Machine-learning estimates, not calculations

formula, functional, remark, work of separation [J/m²]
YSi (010) on top of LaMg (110), estimated r2SCAN+rVV10, -, 1.47
ZnSnAs2 (110) on top of InSe (0001) (P63/mmc), estimated r2SCAN+rVV10, -, 0.19
Pt3Ge (211) on top of body-centered cubic W (110), estimated r2SCAN+rVV10, -, 4.85
interface between Mo (110) and VC (001) (rock salt type), estimated r2SCAN+rVV10, "this method has passed no lab check, and failed one on pairs that react", 4.14